Within ML-r²SCAN+rVV10, Cs4PbCl6 in R-3c is found to have a predicted E_gap of 4.63 eV.
NiFe4Al5 in P4/mmm was studied in ML-r2SCAN meta-GGA, where its predicted E_gap equals 0.00 eV.
Within ML-TASK, LaThO2N in P3m1 is found to have a predicted E_gap of 3.75 eV.
Within ML-r²SCAN+rVV10, MnRe2Se2S4 in Pc is found to have a predicted E_gap of 0.53 eV.